Surrogate-model predictions

Formula & System & Method & Remark & Charge-state transition level (+1/0) referenced to the VBM [eV] \\
\hline
w-AlN & scandium at the aluminum position next to manganese at the aluminum position & estimated HSE06 & shallow levels aren't counted & 1.3 \\